Estimated by a model fitted to DFT

formula, space group, case, functional, remark, result
monoclinic ordered Hf0.5Zr0.5O2, "Pc, monoclinic", "(La_Zr–Ga_Hf) defect complex, alloy in an ordered configuration", ML-HSE06 hybrid DFT, -, "binding energy E_b (neutral defects, energy released on pairing) 1.2 eV"
4H-SiC, "P6_3mc, hexagonal", (Na_C–F_C) defect complex, ML-estimated HSE06 hybrid DFT, -, "binding energy E_b (F_C^{•} + Na_C′ -> (F_C-Na_C)^{×}, energy released on pairing) 2.84 eV"
m-HfO2, -, (C_i–Li_Hf) defect complex, estimated HSE06 hybrid DFT, -, "binding energy E_b (Li_Hf′′′ + C_i^{••••} -> (Li_Hf-C_i)^{•}, energy released on pairing) 5.04 eV"
zircon (ZrSiO4), -, (Zn_Zr–Ca_Zr) defect complex, ML-estimated HSE06 hybrid DFT, shallow levels aren't counted, (−2/−3) charge transition level above the VBM 1.73 eV
SiO2, P3221, "H migration by the interstitial mechanism, α-quartz, charge -1", estimated r2SCAN meta-GGA, -, migration barrier 0.73 eV
HfSiO4, I41/amd, Ga on Si's site next to Si on Hf's site, surrogate HSE06 hybrid DFT, shallow levels aren't counted, (−1/−2) charge transition level above the VBM 5.57 eV
AlAs, F-43m, "Se migration by the vacancy mechanism, zinc-blende, on As's site, paired with a vacancy of As, charge -2", ML-predicted r2SCAN meta-GGA, -, migration barrier 2.96 eV
β-Ga2O3, -, (Be_i–Ge_Ga) defect complex, ML-estimated HSE06 hybrid DFT, -, "binding energy E_b (Ge_Ga^{•} + Be_i^{••} -> (Ge_Ga-Be_i)^{•••}, energy released on pairing) -0.7 eV"